Estimated by a model fitted to DFT

Compound & Space group & System & Functional & Result \\
\hline
α-Al2O3 & - & P on the O sublattice as a nearest neighbour of the La-on-Al substitution & surrogate HSE06 & stabilization energy of the pair in La_Al(0) + P_O(+3) → La_Al–P_O(+3) 1.96 eV \\
monoclinic HfO2 & - & Ta_Hf substitutional defect directly beside I on the O sublattice & surrogate HSE06 & binding energy (positive if they attract) (I_O(+5) + Ta_Hf(+1) → I_O–Ta_Hf(+6)) -0.92 eV \\
wurtzite AlN & P63mc & Zn atom occupying an Al site beside a Zn_Al substitution & ML-predicted HSE06 & charge-neutral pair binding energy 0.17 eV \\
HfZrO4 & Pc & H interstitial directly beside the Cd-on-Hf substitution, an ordered alloy & surrogate HSE06 & binding energy, neutral complex from neutral partners 4.85 eV \\
GaN & P63mc & vacancy-mediated Te diffusion, wurtzite, on N's site, paired with a vacancy of N, charge +2 & ML-r2SCAN & migration enthalpy 4.3 eV \\
monoclinic ZrO2 & P21/c & one Sr atom in place of a host Zr atom and W occupying one Zr site on neighbouring sites & ML-estimated HSE06 & binding energy of the complex formed via Sr_Zr(-2) + W_Zr(-1) → Sr_Zr–W_Zr(-3) -0.23 eV \\
WS2 & P63/mmc & P_i [0], bulk 2H & ML-r2SCAN & activation energy for migration 1.04 eV \\
3C-SiC & - & Ga on C's site next to interstitial Ni & ML-predicted HSE06 & binding energy (positive if they attract) (Ga_C(+1) + Ni_i(+1) → Ga_C–Ni_i(+2)) 0.69 eV \\
zinc-blende GaAs & - & substitutional Be on the Ga sublattice next to Cl in place of one As atom & ML-estimated HSE06 & binding energy (Fermi level at mid-gap) 0.89 eV \\